Machine-learning estimates, not calculations

Crystal  Theory  Remark  Work of separation [J/m2]
La(100) (Fm-3m) on Mg2NF(100) (I4_1/amd)  estimated r²SCAN+rVV10  this method failed a lab check: work of separation  1.34
Ni3P(110) (I-4) on BN(110) (F-43m)  estimated r²SCAN+rVV10  this method failed a lab check: work of separation  1.08
Pd7Se4(100) (P2_12_12) on NiSi(001) (Pnma)  estimated r²SCAN+rVV10  -  3.09
P213 CoSi(111) on Fm-3m YB12(111)  estimated r²SCAN+rVV10  -  4.46